Estimates for ideal, clean interfaces

According to surrogate r2SCAN+rVV10, orthorhombic Ba2PdF6(100) on a brownmillerite Ba2In2O5(100) substrate has an ideal work of separation (W_sep) of 1.81 J/m^2.
According to surrogate r2SCAN+rVV10, the Ca-terminated CaSnO3(010)–Pb(001) interface (remark: this method failed a lab check: a work of adhesion's change between two substrates) has a separation work of 0.45 J/m^2.
At the surrogate r2SCAN+rVV10 level, tetragonal YB4(001) on a cubic LiZn(100) substrate shows an ideal work of separation (W_sep) of 3.18 J/m^2.
At the surrogate r2SCAN+rVV10 level, cubic AlP(111)A on a rhombohedral Th3N4(0001) substrate shows an ideal work of separation (W_sep) of 1.93 J/m^2.
According to surrogate r2SCAN+rVV10, tetragonal NiF2(100) on a chalcopyrite AgInTe2(110) substrate has an ideal work of separation (W_sep) of 0.45 J/m^2.
According to surrogate r2SCAN+rVV10, hcp Lu(0001) on an orthorhombic V6Si5(011) substrate has an ideal work of separation (W_sep) of 3.53 J/m^2.
At the surrogate r2SCAN+rVV10 level, I4/mcm CoSn2(101) on I4/mcm Ta5Si3(211) shows an ideal work of separation (W_sep) of 2.57 J/m^2.
At the surrogate r2SCAN+rVV10 level, C2/m NbAs2(20-1) on P-3m1 Nd2O2Se(0001) (remark: this method failed a lab check: work of separation) shows an ideal work of separation (W_sep) of 0.92 J/m^2.
According to surrogate r2SCAN+rVV10, bcc V(100) on a wurtz-stannite Cu2ZnSiS4(010) substrate (remark: this method failed a lab check: work of separation) has an ideal work of separation (W_sep) of 2.32 J/m^2.
According to surrogate r2SCAN+rVV10, rhombohedral LiPb(10-11) on a triclinic HfZrO4(001) [baddeleyite (001)] substrate (remark: this method failed a lab check: work of separation) has an ideal work of separation (W_sep) of 1.51 J/m^2.
According to surrogate r2SCAN+rVV10, P63/mmc Ru(10-10) on Cmc21 Cs2Se3(010) (remark: this method failed a lab check: work of separation) has an ideal work of separation (W_sep) of 1.52 J/m^2.
At the surrogate r2SCAN+rVV10 level, P4/mmm TiAl(101) on C2/m CuAl(001) shows an ideal work of separation (W_sep) of 3.15 J/m^2.
At the surrogate r2SCAN+rVV10 level, tetragonal K2PtCl4(201) on an orthorhombic K2PtS2(011) substrate shows an ideal work of separation (W_sep) of 0.27 J/m^2.
According to surrogate r2SCAN+rVV10, hexagonal TiSe(10-10) on an AlB2-type ThNi2(0001) substrate has an ideal work of separation (W_sep) of 2.57 J/m^2.
According to surrogate r2SCAN+rVV10, ZrSi2-type HfGe2(010) on a cubic LaRh2(110) substrate has an ideal work of separation (W_sep) of 3.45 J/m^2.
At the surrogate r2SCAN+rVV10 level, tetragonal ZrSiS(001) on an orthorhombic ScGe(001) substrate shows an ideal work of separation (W_sep) of 1.02 J/m^2.
At the surrogate r2SCAN+rVV10 level, the MoSi2(110)–Cu(111) interface (remark: this method has passed no lab check, and failed one on pairs that react) shows a separation work of 3.29 J/m^2.
According to surrogate r2SCAN+rVV10, cubic LaPt2(111) on a CsCl-type TbZn(111) substrate has an ideal work of separation (W_sep) of 3.09 J/m^2.
At the surrogate r2SCAN+rVV10 level, tetragonal Ta2Se(001) on a tetragonal AgAlSe2(103) substrate (remark: this method failed a lab check: work of separation) shows an ideal work of separation (W_sep) of 0.32 J/m^2.
At the surrogate r2SCAN+rVV10 level, the SrF2(111)–Zn(0001) interface (remark: this method failed a lab check: a work of adhesion's change between two substrates) shows a separation work of 0.32 J/m^2.
According to surrogate r2SCAN+rVV10, hexagonal MoN(10-10) on a CsCl-type NdCd(100) substrate has an ideal work of separation (W_sep) of 3.13 J/m^2.
At the surrogate r2SCAN+rVV10 level, C2/m Pt3Si(110) on P-31m Ta2N(11-2-1) shows an ideal work of separation (W_sep) of 4.17 J/m^2.
According to surrogate r2SCAN+rVV10, the YTaO4(010)–Co(0001) interface (remark: this method failed a lab check: a work of adhesion's change between two substrates) has a separation work of 0.95 J/m^2.
At the surrogate r2SCAN+rVV10 level, P63/mcm Hf5Si3(10-10) on Pnma HfSi(001) shows an ideal work of separation (W_sep) of 3.36 J/m^2.
At the surrogate r2SCAN+rVV10 level, Chevrel-phase Mo3Te4(01-12) on a β-Ta2N(10-10) substrate shows an ideal work of separation (W_sep) of 1.69 J/m^2.
At the surrogate r2SCAN+rVV10 level, hexagonal VB2(10-12) on a cubic AcH2(110) substrate shows an ideal work of separation (W_sep) of 1.86 J/m^2.
At the surrogate r2SCAN+rVV10 level, rock-salt ThP(100) on a tetragonal CuAl2(110) substrate shows an ideal work of separation (W_sep) of 1.88 J/m^2.
At the surrogate r2SCAN+rVV10 level, hexagonal Zr(10-11) on a cubic BaF2(111) substrate (remark: this method failed a lab check: work of separation) shows an ideal work of separation (W_sep) of 1 J/m^2.
According to surrogate r2SCAN+rVV10, trigonal CaI2(0001) on a PbFCl-type NdSF(001) substrate has an ideal work of separation (W_sep) of 0.17 J/m^2.
According to surrogate r2SCAN+rVV10, cubic ZrN(100) on a fcc Ag(100) substrate has an ideal work of separation (W_sep) of 1.65 J/m^2.
At the surrogate r2SCAN+rVV10 level, Fm-3m CrN(100) on P-62m CaP(10-10) shows an ideal work of separation (W_sep) of 1.55 J/m^2.
According to surrogate r2SCAN+rVV10, I4/mcm KN3(001) on I-42m Cu2CdSiTe4(001) has an ideal work of separation (W_sep) of 0.37 J/m^2.